Estimates, from a fitted model

For each compound: ML-estimated Debye temperature Θ_D [kelvin]; ML-estimated enthalpy of formation [eV/atom]; ML-estimated thermal conductivity κ [W/(m K)]
MnMoP: 524 -0.55 9
ZrNbTaN3 (Fm-3m, cubic): 566 -1.5 22
Ag0.0282Cu0.0018TaS2: 240 -1.2 9
YbIn5Ni (P4/mmm): 212 -0.37 44
YRh2B2C: 388 -0.61 24
Sr2ZnO3: 405 -2.7 2.5
SrAgSb2: 218 -0.58 13
CaMn2: 328 0.02 4.9
SrCa3SiN4: 465 -1.3 2.4
SrNi2Sb2: 233 -0.58 22
NbRuS: 362 -0.71 7.2
Sr4GaP2: 255 -0.9 1.1
CdP7SiSbIn6: 284 -0.29 3.1
HoNb6Sn6: 347 -0.37 5.5
LaMn: 186 -0.01 5.3
Si0.63Ti0.37: 694 -0.63 41
EuP12Os4: 466 -0.63 7.1
MnPdIn3: 223 -0.32 21
YNb6S6: 358 -1.2 4.5
Sc3La2Sb4: 249 -1.2 3.8
YMoPO: 387 -2.1 6.6
CaCo1.86P0.16As1.84: 287 -0.66 15
MnCo2V2: 423 -0.20 14
Ni1.848Fe0.792GeTe2: 221 -0.24 8
PdB2Si: 530 -0.16 32
CaVTaNb: 210 0.08 17
Eu2Ag6P5: 208 -0.45 4.9
TcIn2Pd3: 217 -0.37 14
Mo3.93Re1.07Si3 (I4/mcm): 434 -0.38 14
Mg3Fe2Bi10: 144 -0.05 4.5
AlReSi: 550 -0.49 13
SrCu2SnS2Se2: 245 -0.9 0.9